A fitted model's guesses for known or invented materials.

ML-DFT (r2SCAN) run on amorphous Ge54As16Se30 (remark: a learned potential made the glass) finished: static dielectric constant = 21